P63/mmc MoTe2(0001) on C2/c Y2SiO5(20-1) / ML-r²SCAN+rVV10 with HSE06 band edges / valence band offset of the film with respect to the substrate 2.23 eV
F-43m BN(110) on P-3m1 CaCd2As2(10-11) / ML-r²SCAN+rVV10 with HSE06 band edges / valence band offset of the film with respect to the substrate -3.59 eV